Estimates for ideal, clean interfaces

| Crystal | Theory | Remark | Work of separation [J/m²] |
|---|---|---|---|
| half-Heusler YNiSb(110)/cubic KZnF3(100) | surrogate r2SCAN+rVV10 | - | 1.5 |
| cubic CoSi2(110)/C-type Gd2O3(110) | surrogate r2SCAN+rVV10 | this method failed a lab check: work of separation | 1.5 |